Estimated by a model fitted to DFT

zinc-blende ZnSe, Al_Zn substitutional defect and Cu at an interstitial site side by side; ML-HSE06 (remark: shallow levels aren't counted); transition level above valence band (+2/0): 1.81 eV
BeO [P63mc], interstitial Ru atom with charge 0, wurtzite; estimated r2SCAN; long-range migration barrier: 1.06 eV
monoclinic HfO2, C on Hf's site next to interstitial Be; ML-HSE06 (remark: shallow levels aren't counted); ε(0/-2) above the valence band maximum: 4.3 eV
2H-AlN, complex formed by a missing nitrogen atom and vanadium at an interstitial site; ML-predicted HSE06; binding energy (positive if they attract) (Fermi level at mid-gap): 0.94 eV
α-Al2O3 [R-3c], Be on Al's site next to a vacancy of Al; estimated HSE06; binding energy (positive if they attract) (between neutral defects): 1.04 eV
sinoite (Si2N2O), single Nb atom replacing Si as a nearest neighbour of the P-on-Si substitution; surrogate HSE06; Fermi-level-dependent binding energy at the valence band's top: -0.4 eV
bixbyite In2O3, Zr in place of one In atom paired with interstitial In; surrogate HSE06; Fermi-level-dependent binding energy at the host's own trapped hole's level: -0.96 eV
zinc-blende ZnTe, +2 state of interstitial Zr; ML-estimated HSE06; kinetic barrier to long-range diffusion: 1.5 eV
rhombohedral LaAlO₃, vanadium interstitial migration, q = +3; ML-r2SCAN meta-GGA; migration barrier: 1.82 eV
2H-MoS2 [P63/mmc], P atom occupying a S site paired with interstitial Li; surrogate HSE06; energy released by the reaction P_S(-1) + Li_i(+1) → P_S–Li_i(0): 0.58 eV
Ga2O3 [C2/m], -4 state of Ba_Ga with a neighbouring V_Ga, β-phase; ML-estimated r2SCAN; migration enthalpy: 2.39 eV
SnO2, Cr_int(+2), rutile; surrogate HSE06; migration enthalpy: 0.9 eV
α-quartz SiO2, 1NN complex of one C atom in an interstitial position with a single Hf atom replacing Si; estimated HSE06; binding energy (positive if they attract) (Hf_Si(0) + C_i(+2) → Hf_Si–C_i(+2)): 0.63 eV
wurtzite GaN, Ga interstitial as a nearest neighbour of Hf on the Ga sublattice; estimated HSE06 (remark: shallow levels aren't counted); location of ε(+2/0) above the valence band edge: 2.83 eV
HfZrO4 [Pc], 1NN complex of one Ga atom in place of a host Hf atom with one Mn atom in place of a host Zr atom, an ordered alloy; ML-estimated HSE06; binding energy of the 0 complex: 0.44 eV
2H-WSe2, Ga on W's site next to Re on W's site; ML-estimated HSE06; pair binding energy for a Fermi level at mid-gap: 0.86 eV